Estimated by a model fitted to DFT

1. c-boron arsenide, yttrium-molybdenum pair (YB–MoB): ML-predicted DFT-HSE06 Eb (neutral pair from neutral constituents, isolated defects minus complex) 0.19 eV
2. sinoite (disilicon dinitride oxide), hydrogen-iodine pair (H_i–I_O): surrogate DFT-HSE06 (remark: shallow levels aren't counted) (+2/0) transition level above the valence band 2.74 eV
3. theta-alumina, zirconium-sulfur pair (ZrAl–SO): ML-estimated DFT-HSE06 Eb (neutral pair from neutral constituents, isolated defects minus complex) 0.31 eV
4. zinc-blende gallium phosphide, diffusion of interstitial antimony, 1- charge state: surrogate DFT-r2SCAN migration barrier 0.88 eV
5. 2H-MoS2 [P63/mmc], Ta on Mo's site next to interstitial Li: ML-predicted DFT-HSE06 Eb (neutral pair from neutral constituents, isolated defects minus complex) 1.81 eV
6. cubic gallium arsenide, sulfur-phosphorus pair (SAs–PGa): ML-predicted DFT-HSE06 Eb (P_Ga^{×} + S_As^{•} → (P_Ga-S_As)^{•}, isolated defects minus complex) 0.84 eV
7. HZO (HfZrO4) [Pc, No. 7], iron-iron pair (Fe_i–Fe_Zr), long-range-ordered alloy: ML-estimated DFT-HSE06 Eb (neutral pair from neutral constituents, isolated defects minus complex) 3.47 eV
8. monoclinic hafnium oxide [P21/c, No. 14], tantalum-phosphorus pair (TaHf–PHf): estimated DFT-HSE06 (remark: shallow levels aren't counted) (-1/-2) double acceptor level below the conduction band 0.84 eV
9. SiC [F-43m], Au migration by the interstitial mechanism, 3C, charge -1: estimated DFT-r2SCAN migration barrier 1.86 eV
10. β-silicon nitride, titanium-niobium pair (TiSi–NbSi): ML-DFT-HSE06 Eb (Fermi level at the conduction band minimum, isolated defects minus complex) -0.36 eV
11. beta-gallium oxide [C2/m, No. 12], molybdenum-boron pair (MoGa–BGa): ML-DFT-HSE06 Eb (Fermi level at the host's own trapped hole's level, isolated defects minus complex) 0.05 eV
12. bixbyite indium oxide, zinc-calcium pair (ZnIn–CaIn): ML-estimated DFT-HSE06 (remark: shallow levels aren't counted) (0/-1) acceptor level above the valence band 1.35 eV
13. diamond cubic silicon, cobalt-gold pair (Co_i–Au_Si): ML-estimated DFT-HSE06 Eb (Au_Si′ + Co_i^{•} → (Au_Si-Co_i)^{×}, isolated defects minus complex) 1.04 eV
14. wurtzite AlN [P63mc], Br on N's site next to W on Al's site: surrogate DFT-HSE06 Eb (Fermi level at the valence band maximum, isolated defects minus complex) -2.39 eV
15. zinc-blende ZnS [F-43m], C on S's site next to interstitial Zn: ML-estimated DFT-HSE06 Eb (Fermi level in the middle of the gap, isolated defects minus complex) 2.88 eV
16. CaF2 [Fm-3m], vanadium migration by the interstitial mechanism, fluorite-type, charge +2: ML-predicted DFT-r2SCAN migration barrier 2.35 eV
17. hexagonal boron nitride, diffusion of interstitial potassium, 1+ charge state: ML-DFT-r2SCAN migration barrier 0.29 eV
18. wurtzite gallium nitride, yttrium-arsenic pair (YGa–AsN): ML-DFT-HSE06 Eb (As_N^{•} + Y_Ga^{×} + h⁺ → (As_N-Y_Ga)^{••}, isolated defects minus complex) -0.04 eV
19. rhombohedral lanthanum aluminate, lutetium-gallium pair (LuLa–GaAl): estimated DFT-HSE06 Eb (Ga_Al^{×} + Lu_La^{•} → (Ga_Al-Lu_La)^{•}, isolated defects minus complex) 0.05 eV
20. diamond-cubic carbon, diffusion of interstitial silver, 2+ charge state: ML-DFT-HSE06 migration barrier 2.68 eV
21. SiO2 [P3221], C migration by the interstitial mechanism, α-quartz, charge +4: ML-predicted DFT-r2SCAN migration barrier 1.34 eV
22. monoclinic zirconia [P21/c, No. 14], carbon-yttrium pair (C_i–Y_Zr): ML-DFT-HSE06 (remark: shallow levels aren't counted) (-2/-3) triple acceptor level above the valence band 3.86 eV
23. cuprous oxide (Cu2O) [Pn-3m, No. 224], oxygen-calcium pair (OCu–CaCu): ML-estimated DFT-HSE06 Eb (Ca_Cu^{•} + O_Cu^{×} → (Ca_Cu-O_Cu)^{•}, isolated defects minus complex) 1.03 eV
24. wurtzite zinc oxide [P63mc, No. 186], carbon-aluminum pair (C_i–Al_Zn): surrogate DFT-HSE06 Eb (Al_Zn^{•} + C_i^{•} → (Al_Zn-C_i)^{••}, isolated defects minus complex) -0.63 eV